Calculated results with some random noise added

Calculations on the Nb-on-Zr substitution immediately neighbouring the O vacancy in monoclinic ZrO2 (space group P21/c) with approximate HSE06 yield an energy of the +3/+2 transition above the valence band top of 3.23 eV.
With approximate HSE06, we obtain for a complex of a vacant La site and one N atom in place of a host O atom at nearest-neighbour separation in rhombohedral LaAlO3 a position of the -3/-4 level above the VBM of 2.55 eV.
With approximate HSE06, we obtain for Si on Hf's site next to a vacancy of O in hafnon, HfSiO4 a transition level above valence band (-1/-2) of 5.67 eV.
With approximate HSE06, we obtain for Te on P's site in zinc-blende GaP (space group F-43m) (remark: the host may rearrange around Te_P(-1); at or just beyond a band edge in HSE06) a transition level for +1/-1 relative to the VBM of 2.42 eV.
Calculations on the C_N-O_N complex in Si2N2O (space group Cmc21) with approximate HSE06 (remark: C_N–O_N(0) has rearranged away from the named sites) yield a transition level for +1/0 relative to the VBM of 1.4 eV.
With approximate HSE06, we obtain for a complex of a Be atom occupying a Ga site and a V_Sb vacancy in zinc-blende GaSb a ε(+2/0) − E_V of 0.15 eV.
With approximate HSE06, we obtain for the nearest-neighbour pair of In at a site normally held by Hf and Si at a site normally held by Hf in monoclinic HfO2 (space group P21/c) (remark: the host may rearrange around In_Hf–Si_Hf(+1)) a transition level for +1/0 relative to the VBM of 0.54 eV.
Calculations on the O_i defect with S occupying one O site as its nearest neighbour in β-Ga2O3 with approximate HSE06 (remark: S_O–O_i(+2) has rearranged away from the named sites) yield a transition level for +2/0 relative to the VBM of 2.29 eV.
Calculations on a vacant O site paired with Li occupying one Mg site at nearest-neighbour distance in rock-salt MgO with approximate HSE06 yield a +1/0 charge-state transition energy above the VBM of 4 eV.
With approximate HSE06, we obtain for C on Si's site next to P on Si's site in SiGe, ordered as zinc blende (the real alloy is random) (remark: C_Si–P_Si(+1) can rearrange into a lower defect; C_Si–P_Si(0) can rearrange into a lower defect; at or just beyond a band edge in HSE06) a +1/0 thermodynamic level (from VBM) of 1.29 eV.
Calculations on an aluminum atom occupying a silicon lattice site next to a vanadium atom occupying a silicon lattice site in 4H-CSi with approximate HSE yield a (0/-1) charge transition level above the VBM of 1.71 eV.
With approximate HSE06, we obtain for a single S atom replacing O with one Na atom in an interstitial position as its nearest neighbour in α-quartz SiO2 (space group P3221) (remark: S_O–Na_i(+3) may not be converged; the host may rearrange around S_O–Na_i(+3)) a ε(+3/0) above the valence band maximum of 2.45 eV.